Predictions of a model fitted to DFT for real and hypothetical materials (not first-principles results):

hexagonal Ru(0001) deposited on orthorhombic Si2N2O(110) by ML-r²SCAN+rVV10 with HSE06 band edges (remark: this method failed a lab check) -> barrier height ΦBn 4.0 eV
Im-3m Cr(100) on R-3m KNdS2(10-14) by ML-r²SCAN+rVV10 with HSE06 band edges (remark: this method failed a lab check; 4f levels left out) -> barrier height ΦBn 0.4 eV